Surrogate-model predictions

[estimated r2SCAN+rVV10] I4/mcm CoSn2(100) grown on Pbcn W2C(010): W_sep = 2.8 J m⁻²
[estimated r2SCAN+rVV10] P4/mmm FeNi(001) grown on P6/mmm YCu5(0001): W_sep = 3.3 J m⁻²
[estimated r2SCAN+rVV10] Cmcm LaRh(001) grown on P6_3/mmc Tl(10-11): W_sep = 1.6 J m⁻²
[estimated r2SCAN+rVV10] Pt3Sn(111) on Ti-ended Ti2GaC(0001) (211 MAX structure) (remark: this method has passed no lab check, and failed one on pairs that react): W_sep = 5 J m⁻²
[estimated r2SCAN+rVV10] Pmc2_1 AlGaN2(100) [wurtzite (11-20)] grown on R-3c TeO3(01-12): W_sep = 3.5 J m⁻²
[estimated r2SCAN+rVV10] P-3m1 La2O2Se(0001) grown on Fd-3m C(110): W_sep = 1.6 J m⁻²
[estimated r2SCAN+rVV10] Pnma Rb2ZnCl4(001) grown on Fm-3m KBr(100): W_sep = 0.2 J m⁻²
[estimated r2SCAN+rVV10] Au(001) on Ta-ended Ta2N(0001) (ε-Fe2N structure) (remark: this method has passed no lab check, and failed one on pairs that react): W_sep = 4.5 J m⁻²
[estimated r2SCAN+rVV10] Pm-3m Rb3AuO(110) grown on Pnma YScO3(001): W_sep = 1.1 J m⁻²
[estimated r2SCAN+rVV10] I4/mcm Hf2Si(101) grown on Pm-3m Ti3InN(100): W_sep = 3.4 J m⁻²
[estimated r2SCAN+rVV10] Fm-3m YB12(110) on Cmcm CaPtO3(110) (remark: this method failed a lab check: work of separation): W_sep = 4.9 J m⁻²
[estimated r2SCAN+rVV10] I4/m Nb4N5(100) grown on P4_32_12 Y2Ge2O7(100) (remark: this method failed a lab check: work of separation): W_sep = 1.6 J m⁻²
[estimated r2SCAN+rVV10] Ca(001) on Ta-terminated TaB2(0001) (remark: this method has passed no lab check, and failed one on pairs that react): W_sep = 2.1 J m⁻²
[estimated r2SCAN+rVV10] P-3m1 Sb2Te(0001) grown on I4/mmm WSi2(110): W_sep = 1.8 J m⁻²
[estimated r2SCAN+rVV10] C2/m As2Te3(100) grown on P2_1/c NdPO4(010): W_sep = 0.2 J m⁻²
[estimated r2SCAN+rVV10] Fm-3m NaCl(100) on P21/m PbTi3O7(001): W_sep = 0.4 J m⁻²
[estimated r2SCAN+rVV10] Fm-3m CaO(100) grown on P-4m2 AlGaAs2(100) [zincblende (110)]: W_sep = 0.8 J m⁻²
[estimated r2SCAN+rVV10] Cmcm ScGe2(021) on Fm-3m Co2FeAl(110): W_sep = 3 J m⁻²
[estimated r2SCAN+rVV10] P6_3/mmc WSe2(0001) grown on Cmcm InVO4(010): W_sep = 0.4 J m⁻²
[estimated r2SCAN+rVV10] C2/m TaSb2(10-1) grown on Pbam Ca2SnO4(010) (remark: this method failed a lab check: work of separation): W_sep = 0.9 J m⁻²
[estimated r2SCAN+rVV10] Pna2_1 BeSiN2(010) grown on P4_12_12 TeO2(101): W_sep = 2.3 J m⁻²
[estimated r2SCAN+rVV10] Pm-3m Ca3BiN(100) grown on I4/mmm Ba2ZrO4(001): W_sep = 0.9 J m⁻²
[estimated r2SCAN+rVV10] I-42d CuGaSe2(101) grown on Pnma SrY2O4(101): W_sep = 0.7 J m⁻²
[estimated r2SCAN+rVV10] Immm Ti3B4(001) grown on Im-3m Mo(100): W_sep = 6.6 J m⁻²